Estimated by a model fitted to DFT

1. film of cubic Ir(110) on tetragonal Hf₅Te₄(100): surrogate r2SCAN+rVV10 work of separation (WoS) 3.9 J/m2
2. film of fluorite ThO₂(111) on tetragonal PtS(110): surrogate r2SCAN+rVV10 work of separation (WoS) 0.7 J/m2
3. film of hexagonal AlB₂(101̄1) on cubic MgRh₂O₄(110): surrogate r2SCAN+rVV10 (remark: this method failed a lab check: work of separation) work of separation (WoS) 4.1 J/m2
4. Aem2 Bi2TeO5(100) on I41/a BaMoO4(001): surrogate r2SCAN+rVV10 work of separation (WoS) 0.5 J/m2
5. film of hexagonal LaGa₂(101̄1) on tetragonal AgInS₂(110): surrogate r2SCAN+rVV10 (remark: this method failed a lab check: work of separation) work of separation (WoS) 1.5 J/m2
6. film of bcc Na(110) on rock-salt NaI(100): surrogate r2SCAN+rVV10 (remark: this method failed a lab check: work of separation) work of separation (WoS) 0.2 J/m2
7. film of orthorhombic Co₂Si(001) on monoclinic ScNbO₄(010): surrogate r2SCAN+rVV10 (remark: this method failed a lab check: work of separation) work of separation (WoS) 1 J/m2
8. Pmmn Ag3Sn(001) on P42/ncm AuI(001): surrogate r2SCAN+rVV10 (remark: this method failed a lab check: work of separation) work of separation (WoS) 0.3 J/m2
9. Fm-3m MnS(100) on P4/nmm BiOI(001): surrogate r2SCAN+rVV10 work of separation (WoS) 0.3 J/m2
10. P6/mmm HfB2(10-11) on P-4m2 CdZnTe2(112) [zincblende (110)]: surrogate r2SCAN+rVV10 (remark: this method failed a lab check: work of separation) work of separation (WoS) 1.3 J/m2
11. film of cubic ScAl₃(110) on fcc Al(110): surrogate r2SCAN+rVV10 work of separation (WoS) 2.8 J/m2
12. film of B2 VTc(100) on cubic FeRh(111): surrogate r2SCAN+rVV10 work of separation (WoS) 5.3 J/m2
13. film of ZrSi2-type HfGe₂(010) on orthorhombic K₂Se₃(110): surrogate r2SCAN+rVV10 (remark: this method failed a lab check: work of separation) work of separation (WoS) 0.8 J/m2
14. film of fcc Al(111) on orthorhombic AuSn₄(001): surrogate r2SCAN+rVV10 work of separation (WoS) 1.1 J/m2
15. film of fluorite-type NiSi₂(110) on hexagonal LiPd(101̄1): surrogate r2SCAN+rVV10 work of separation (WoS) 2.5 J/m2
16. Pm-3m MgPd(100) on I-42d AgAlTe2(110): surrogate r2SCAN+rVV10 (remark: this method failed a lab check: work of separation) work of separation (WoS) 1.7 J/m2
17. film of tetragonal Hf₂Ge(112) on cubic TmMg(110): surrogate r2SCAN+rVV10 work of separation (WoS) 2.8 J/m2
18. film of cubic AcH₂(111) on monoclinic BiVO₄(010): surrogate r2SCAN+rVV10 (remark: this method failed a lab check: work of separation) work of separation (WoS) 1.9 J/m2
19. film of tetragonal InBi(001) on orthorhombic ScGe(001): surrogate r2SCAN+rVV10 work of separation (WoS) 0.9 J/m2
20. film of MoSi2-type TaNi₂(112) on orthorhombic NiSi(111): surrogate r2SCAN+rVV10 work of separation (WoS) 4.3 J/m2
21. film of hexagonal Ta₂AlC(0001) on orthorhombic IrSi(011): surrogate r2SCAN+rVV10 work of separation (WoS) 4.8 J/m2
22. film of monoclinic MoO₂(101̄) on tetragonal InBi(102): surrogate r2SCAN+rVV10 work of separation (WoS) 0.6 J/m2
23. I4/mmm NbGa3(101) on Cmcm InI(010): surrogate r2SCAN+rVV10 (remark: this method failed a lab check: work of separation) work of separation (WoS) 0.9 J/m2
24. film of cubic ScPt₃(100) on rhombohedral RbNdS₂(101̄1): surrogate r2SCAN+rVV10 (remark: this method failed a lab check: work of separation) work of separation (WoS) 1.1 J/m2